ML-r2SCAN+rVV10 with HSE06 band edges gives R-3m Y2C(10-14) on P21/c Ba3As14(010) (remark: this method failed a lab check) an electron injection barrier of 0.8 eV.
ML-DFT-HSE06 gives CuC₂N₄H₂ in Pnnm a predicted E_gap of 3.3 eV.
ML-r2SCAN+rVV10 predicts that melt-quenched amorphous Y₀.₆₂Ta₀.₂Sr₀.₁₈O₁.₆₁ (remark: a learned potential made the glass) has a volumetric mass density of 5.8 g/cm3.
ML-DFT-r2SCAN predicts that LaK2InO4 in P-3m1 has a shear modulus μ of 39 GPa.
ML-DFT-HSE06 predicts that AlCdLiTe₃ in C222 has a formation energy of -0.7 eV per atom.
ML-r2SCAN+rVV10 predicts that the (111) surface of C6H4N3Cl in P-1 has a surface energy of 0.1 J/m2.
ML-DFT-r2SCAN predicts that InY₃N₄ in R3m has a mean linear CTE at 300 K of 6 10⁻⁶/K.
ML-DFT-r2SCAN predicts that Hf2FeCoIr2Ga2 in P-4m2 has a predicted E_gap of 0.0 eV.
ML-r2SCAN+rVV10 predicts that a film of Bi(0001) on Sr-terminated orthorhombic perovskite-structured SrHfO₃(010) (remark: this method failed a lab check) has an ideal work of separation of 0.4 J/m2.
ML-DFT-r2SCAN gives Al₂GaSb₃ in Cc a static dielectric constant of 13.
ML-DFT-r2SCAN predicts that the (131) surface of BaSn2O5 in Cmcm has a surface energy of 0.9 J/m2.
ML-r2SCAN+rVV10 predicts that B7H5Br2NS in P21/c has a formation energy of -0.3 eV per atom.
ML-HSE06 + SOC gives the In₀.₆₈₇₅Al₀.₃₁₂₅As₀.₅₆₂₅P₀.₄₃₇₅/MgSe heterojunction, strained to InP (001) (remark: this method failed a lab check) an Ev(In₀.₆₈₇₅Al₀.₃₁₂₅As₀.₅₆₂₅P₀.₄₃₇₅) - Ev(MgSe) of 1.6 eV.
ML-r2SCAN+U predicts that InScTeO₆(0001) in P3̄1c has a surface energy of 1.2 J/m2.
an ML model of a learned potential predicts that amorphous Si83Y17 oxynitride with 13% N has a volumetric mass density of 2.8 g/cm3.
ML-DFT-r2SCAN predicts that Cu₄Zr₃Si₂ in P6̄2m has a free-carrier plasma frequency of 2.2 eV.
ML-DFT-r2SCAN gives Au solute in Ni at 450 K a Gibbs energy of GB segregation of -0.6 eV.
ML-r2SCAN+rVV10 gives the SrF₂(110)/ZnSb(001) interface (remark: this method failed a lab check) an ideal work of separation of 0.3 J/m2.
an ML model of a dielectric-dependent hybrid + SOC predicts that LaInO3/PbSnO3 on SrSnO3(001) (remark: this method failed a lab check) has an Ec(PbSnO₃) - Ec(LaInO₃) of -1.4 eV.
ML-DFT-r2SCAN gives the Ni_Ge + Ge_Ni antisite pair in Ni₄Zr₃Ge₂ in P6̄2m (charge: 0) an energy required to interchange two atoms on nearby lattice sites of 1.2 eV.
ML-DFT-r2SCAN predicts that SnNaN in P6₃mc has an ε∞ of 7.4.
ML-r2SCAN+rVV10 with HSE06 band edges gives ML PtS₂/VN(100) (remark: this method failed a lab check) an electron injection barrier of 0.7 eV.
ML-DFT-r2SCAN predicts that RhYbMg₃O₆ in R3̄c (at 300 K) has a lattice thermal conductivity κ_pure of isotopically pure material of 4 W/(m K).
ML-r2SCAN with HSE06 band edges predicts that LuSi on top of GaN(0001̄) (remark: this method failed a lab check) has an electron injection barrier of 0.6 eV.
ML-DFT-r2SCAN gives Ga₃ZnCo₃(010) in Pmc2₁ a WF of 4.6 eV.
ML-DFT-r2SCAN gives CdCo₂(109) in I4/mmm a WF of 4.4 eV.
ML-r2SCAN+rVV10 gives a neutral missing selenium atom (v_{Se}) in Bi₂SeS₄ in I4/m (Se-rich) an energy of formation of 0.9 eV.
ML-r2SCAN+rVV10 gives MnGe₄Te₂ in P3̄m1 a predicted E_gap of 0.0 eV.
ML-r2SCAN+rVV10 gives SrBSb in P3m1 (at 300 K) a lattice thermal conductivity κ_pure of isotopically pure material of 10 W/(m K).
ML-DFT-HSE06 gives Mn₉GdBa₃H₃S₁₅ in P1̄ a predicted E_gap of 2.4 eV.
ML-r2SCAN+rVV10 with HSE06 band edges predicts that a film of VN(100) on BiOCl(001) (remark: this method failed a lab check) has an electron injection barrier of -0.5 eV.
ML-DFT-r2SCAN predicts that Zn₁₅Mn₂La₂ in R3̄m has a formation energy of -0.3 eV per atom.